Machine-learning estimates, not calculations

1. Pm-3m SrTl(110) on P-3m1 Sc2C(10-10): surrogate r²SCAN+rVV10 ideal work of separation 1.6 J/m²